Surrogate-model predictions

formula  method  remark  ideal work of separation [J m-2]
P-3m1 AgScSe2(10-12) covered by P6/mmm CoSn(20-21)  ML-estimated r²SCAN+rVV10  this method failed a lab check: work of separation  1.17
I4/mmm Pt2Si(112) covered by Pm-3n Mo3Ge(110)  ML-estimated r²SCAN+rVV10  -  4.23
P63/mmc Mg(10-10) covered by Fm-3m Th(111)  ML-estimated r²SCAN+rVV10  -  1.77
R3m Sb2TeSe2(0001) covered by P213 CoSi(111)  ML-estimated r²SCAN+rVV10  this method failed a lab check: work of separation  1.37
Sr(001) in contact with Ti2N(111) (anti-rutile structure)  ML-estimated r²SCAN+rVV10  this method has passed no lab check, and failed one on pairs that react  1.29
P21/c LaTaO4(100) covered by F-43m ScAuSn(110)  ML-estimated r²SCAN+rVV10  -  1.02
NiAl(110) in contact with Sc-ended ScB2(0001) (aluminium diboride structure)  ML-estimated r²SCAN+rVV10  this method has passed no lab check, and failed one on pairs that react  3.26
Pm-3m TiIr3(100) covered by Pm-3n Nb3Sn(110)  ML-estimated r²SCAN+rVV10  -  5.64
R-3m RbNdSe2(10-11) covered by P63/mmc Co(10-10)  ML-estimated r²SCAN+rVV10  this method failed a lab check: work of separation  1.04
I-4 Ti3Ge(110) on R-3 BaSnF6(10-10)  ML-estimated r²SCAN+rVV10  this method failed a lab check: work of separation  1.92
Cmcm CaTi2O4(001) covered by I4/mmm Y2BiO2(103)  ML-estimated r²SCAN+rVV10  -  1.39
Ca(001) in contact with YB6(111) (calcium hexaboride structure)  ML-estimated r²SCAN+rVV10  this method has passed no lab check, and failed one on pairs that react  1.48